All results below come from a machine-learned surrogate that estimates what the named method would give; none is a calculation or measurement. Some random noise has been added.

In ML-estimated r2SCAN, the interface segregation energy (lowest-energy interface site minus semiconductor bulk site) associated with aluminum substituting for Si at the junction of vanadium and silicon(110) (remark: an idealized interface) is -1.4 eV.
When interstitial chlorine at the buried interface of dititanium nitride-covered SiGe(100) (remark: an idealized interface) is treated with ML-estimated r2SCAN, the segregation energy (best interface site versus semiconductor bulk, negative values favour pile-up) is -2.2 eV.
System: the Ta_i defect where lanthanum tristannide meets silicon(110) (remark: an idealized interface); functional: ML-estimated r2SCAN; dopant segregation energy: about -2.48 eV.
For the segregation energy (minimum dopant energy over interface sites minus its energy within the semiconductor) for a single nitrogen atom replacing Ge where MgGa2 meets germanium(100) (remark: an idealized interface), the ML-estimated r2SCAN value is -2.77 eV.
The value we adopt for the ML-estimated r2SCAN bulk-to-interface transfer energy (dopant energy at the best interface site minus that in the semiconductor) of silver at an interstitial site sitting between the ScNi2Ga film and the silicon(110) surface (remark: an idealized interface) is about -2.1 eV.
Going by ML-estimated r2SCAN, the best-site segregation energy (interface minus semiconductor interior) for an interface between Rh2Ge and silicon(100) containing a single scandium interstitial (remark: an idealized interface) should be -2.88 eV.
Q: What is the ML-estimated r2SCAN interfacial segregation energy for the CaGe (CrB type)/germanium(110) heterointerface hosting one antimony atom in place of a host Ge atom (remark: an idealized interface)? A: about -0.79 eV.
The dopant segregation energy that ML-estimated r2SCAN assigns to an interstitial silver atom at the plane of contact between diplatinum silicide and SiGe(110) (remark: an idealized interface) is -1.8 eV.
For the segregation energy (minimum dopant energy over interface sites minus its energy within the semiconductor) of a single arsenic atom replacing Si at the interface between calcium monosilicide and silicon(110) (remark: an idealized interface), ML-estimated r2SCAN yields about -1.6 eV.
ML-estimated r2SCAN | sulfur at an interstitial site at the interface of Ni2Ga3 (relaxed from COD 7221118) on silicon(100) (remark: an idealized interface) | minimum segregation energy (interface minus semiconductor interior, at the most favourable site) | about -1.88 eV
When aluminum on a host lattice site where Rh2Si meets silicon(110) (remark: an idealized interface) is treated with ML-estimated r2SCAN, the dopant segregation energy is -2.0 eV.
The ML-estimated r2SCAN data give the segregation energy (dopant energy at the best interface site minus that inside the semiconductor) for an interstitial chlorine atom at the interface of SiGe(100) with an overlayer of tungsten (remark: an idealized interface) as -1.9 eV.
For the lanthanum disilicide/SiGe(100) heterointerface hosting an extra silver atom between lattice sites (remark: an idealized interface), we find the ML-estimated r2SCAN dopant segregation energy (positive if the dopant prefers the semiconductor interior to every interface site) to be -2.75 eV.
